# Values estimated by a neural network for possibly hypothetical materials (not calculations)

ML-HSEsol gives CuMg₁₁Cd₁₂Se₂₄ (Pm) a predicted energy band gap of 0.88 eV. ML-HSE gives Nb₃Ag (Pm3̄n) a predicted energy band gap of 0.00 eV. ML-HSE gives Gd₂YH₃O₃ (Imm2) a predicted energy band gap of 4.41 eV. ML-HSE predicts that CrGeTeO₆ (P3̄1c) has a predicted energy band gap of 3.06 eV. ML-HSE gives Li4CdGe2TeS6 (Cc) a predicted energy band gap of 3.25 eV. ML-HSE gives SiIn₃Te₄ (I4/mmm) a predicted energy band gap of 0.00 eV. ML-HSE gives C₁₀H₂₀CuN₂O₄ (P1) a predicted energy band gap of 3.98 eV. ML-G0W0 with spin-orbit coupling gives LiMgTeCl (I212121) a predicted energy band gap of 4.53 eV.